These calculated values have been blurred a little, so none is exact.

Here the hole barrier for NbN deposited on GaN (10-10) (remark: this method failed its lab check) is given by approximate r2SCAN with HSE06 band edges as 1.91 eV.
According to approximate HSE06 + SOC, the electron barrier from the first layer into the second for the Ge0.96875Si0.03125/Si0.4375Ge0.46875Sn0.09375 heterojunction, strained to Ge (110) equals about -0.22 eV.
System: P6/mmm ThNi2(0001) on P2/c ScTaO4(010) (remark: this method failed a lab check: work of separation); functional: approximate r2SCAN+rVV10; work of separation: about 1.69 J/m².
For vacancy-assisted diffusion of substitutional Zn on Cu sites in copper (Fm-3m, No. 225, fcc), approximate DFT-r2SCAN gives the activation energy of diffusion as 1.84 eV.
Note that the approximate r2SCAN+rVV10 with HSE06 band edges hole barrier from the lower sheet into the upper for MgAl2S4 on MoSe2 (remark: this method failed a lab check: barrier for holes) is -0.04 eV.
Evaluating the valence offset (film less substrate) for R-3m Al4C3(0001) on P63/mmc SrAgP(0001) with approximate r2SCAN+rVV10 with HSE06 band edges gives -2.36 eV.
With exchange and correlation described by approximate DFT-r2SCAN, the segregation energy (from the interior of Ge) for B_Ge or B_Si at the Ge/Si(001) interface (areal density 1.69 × 10¹⁴ cm⁻²) is about 0.17 eV.
For the migration barrier (within the (0 0 1) plane) for interstitial La (La_i) diffusion in lithium tantalate (R3c, No. 161, rhombohedral, q=+3), the approximate DFT-HSE06 value is about 4.89 eV.
Q: What is the approximate DFT-r2SCAN migration barrier (in all three dimensions) for interstitial K (K_i) diffusion in magnesium oxide (Fm-3m, No. 225, rock-salt, q=+1) (remark: The lowest form's or the saddle's largest moves, in the smaller cell and then in HSE06, add up to over 0.8 Å, so HSE06's value is less sure)? A: 1.1 eV.
As for the InP0.0625As0.9375/GaSb heterojunction, strained to InAs (001), the electron barrier from the first layer into the second with approximate HSE06 + SOC comes out at about 0.93 eV.
The value we adopt for the approximate DFT-r2SCAN migration barrier (in all three dimensions) of vacancy-assisted diffusion of substitutional F on N sites in boron nitride (P63/mmc, No. 194, hexagonal, q=+3) (remark: r2SCAN's barrier changed by -0.39 eV from the smaller supercell to the larger, so it may not be converged in the cell's size; The guest and the vacancy have formal charges of one sign, so they may repel, and be kept together only by the definition; At the highest saddle the closed shell isn't the lowest electronic state) is 4.1 eV.
The approximate HSE06 + SOC number for the segregation energy from the bulk of Se substituting for Ge in plane 5 (site 3, 1 Ge and 3 Si neighbors) at the a-Ti0.50(Si,Ge)0.50/Si0.5Ge0.5 interface, sample 4 is -0.4 eV.
Density functional theory with approximate DFT-r2SCAN puts the transition level above valence band (-2/-3) for Si substituting for Al in α-alumina (R-3c, No. 167) (remark: some electrons of Si_Al(-2) may be the host's own; some electrons of Si_Al(-3) may be the host's own) at 7.33 eV.
For a PdSe2/WSeS van der Waals heterostructure, the approximate r2SCAN+rVV10 with HSE06 band edges electron barrier from the lower sheet into the upper is about 0.1 eV.
